## non-crystalline In0.23Ga0.11S0.66
ML-r²SCAN+rVV10 results
remark: a learned potential made the glass
ρ: 3.8 g cm⁻³

## non-crystalline Hf0.7W0.3O2.3
ML-r²SCAN+rVV10 results
remark: a learned potential made the glass
ρ: 7.9 g cm⁻³

## non-crystalline Si0.4P0.39Al0.21O2.09
ML-r²SCAN+rVV10 results
remark: a learned potential made the glass
ρ: 2.4 g cm⁻³

## a-Co0.64Ta0.06B0.3
ML-r2SCAN results
remark: a learned potential made the glass
ρ: 9.1 g cm⁻³

## non-crystalline In0.68Si0.28Hf0.04O1.66
ML-r²SCAN+rVV10 results
remark: a learned potential made the glass
ρ: 5.8 g cm⁻³

## non-crystalline Zr0.69La0.24Hf0.07O1.88
ML-r²SCAN+rVV10 results
remark: a learned potential made the glass
ρ: 6.0 g cm⁻³

## non-crystalline In0.36Al0.2As0.36Sb0.08
ML-r²SCAN+rVV10 results
remark: a learned potential made the glass
ρ: 5.7 g cm⁻³

## non-crystalline Ta0.88Zr0.09Ti0.03O2.44
ML-r²SCAN+rVV10 results
remark: a learned potential made the glass
ρ: 7.3 g cm⁻³

## non-crystalline Ag0.08Ga0.03Se0.89
ML-r²SCAN+rVV10 results
remark: a learned potential made the glass
ρ: 4.7 g cm⁻³

## a-Mo0.6Al0.06B0.34
ML-r2SCAN results
remark: a learned potential made the glass
ρ: 8.4 g cm⁻³

## non-crystalline Al0.91Te0.09O1.54
ML-r²SCAN+rVV10 results
remark: a learned potential made the glass
ρ: 3.5 g cm⁻³

## non-crystalline Si0.8Hf0.1Mg0.1O1.9
ML-r²SCAN+rVV10 results
remark: a learned potential made the glass
ρ: 2.9 g cm⁻³

## amorphous Y18As12Sb5Te65
ML-r²SCAN+rVV10 results
remark: a learned potential made the glass
ρ: 5.5 g cm⁻³

## non-crystalline Ti0.31As0.14Sb0.08Te0.47
ML-r²SCAN+rVV10 results
remark: a learned potential made the glass
ρ: 5.3 g cm⁻³

## glassy Hf0.44Ta0.41Zr0.15O2.205
ML-r²SCAN+rVV10 results
remark: a learned potential made the glass
ρ: 8.2 g cm⁻³

## non-crystalline silicon calcium oxynitride (Ca/(Si+Ca) = 0.08, N/(N+O) = 0.14)
ML-r²SCAN+rVV10 results
remark: a learned potential made the glass
ρ: 2.4 g cm⁻³

## non-crystalline Si0.57Hf0.22Zn0.21O1.79
ML-r²SCAN+rVV10 results
remark: a learned potential made the glass
ρ: 4.3 g cm⁻³

## amorphous Ge39S35Se26
ML-r²SCAN+rVV10 results
remark: a learned potential made the glass
ρ: 3.7 g cm⁻³

## amorphous Sn67Ni17W16 oxide
ML-r²SCAN+rVV10 results
remark: a learned potential made the glass
ρ: 6.5 g cm⁻³

## amorphous Sb18Ag17S62Se3
ML-r²SCAN+rVV10 results
remark: a learned potential made the glass
ρ: 4.3 g cm⁻³

## non-crystalline Hf0.36Si0.29Nb0.19Y0.16O2.01
ML-r²SCAN+rVV10 results
remark: a learned potential made the glass
ρ: 5.7 g cm⁻³

## amorphous Co83Ta11Ge6
ML-r2SCAN results
remark: a learned potential made the glass
ρ: 10.3 g cm⁻³

## a-In–Si (90 at.% In and 10 at.% Si)
ML-r²SCAN+rVV10 results
remark: a learned potential made the glass
ρ: 6.3 g cm⁻³

## non-crystalline boron zirconium oxynitride (Zr/(B+Zr) = 0.31, N/(N+O) = 0.48)
ML-r²SCAN+rVV10 results
remark: a learned potential made the glass
ρ: 3.5 g cm⁻³

## a-Fe0.6Ta0.25B0.15
ML-r2SCAN results
remark: a learned potential made the glass
ρ: 10.9 g cm⁻³

## a-Fe0.38Co0.34W0.2P0.08
ML-r2SCAN results
remark: a learned potential made the glass
ρ: 10.9 g cm⁻³

## non-crystalline Zr0.08As0.6Se0.32
ML-r²SCAN+rVV10 results
remark: a learned potential made the glass
ρ: 4.7 g cm⁻³

## non-crystalline tungsten boron silicon oxynitride (B/(W+B+Si) = 0.4, Si/(W+B+Si) = 0.07, N/(N+O) = 0.19)
ML-r²SCAN+rVV10 results
remark: a learned potential made the glass
ρ: 5.2 g cm⁻³

## non-crystalline Ge0.53Ta0.3Sn0.17O2.15
ML-r²SCAN+rVV10 results
remark: a learned potential made the glass
ρ: 5.5 g cm⁻³

## non-crystalline Sr0.77La0.2Zr0.03O1.13
ML-r²SCAN+rVV10 results
remark: a learned potential made the glass
ρ: 4.8 g cm⁻³

## non-crystalline Sr0.89Mg0.11O
ML-r²SCAN+rVV10 results
remark: a learned potential made the glass
ρ: 4.3 g cm⁻³

## a-Co0.92Nb0.03P0.05
ML-r2SCAN results
remark: a learned potential made the glass
ρ: 8.7 g cm⁻³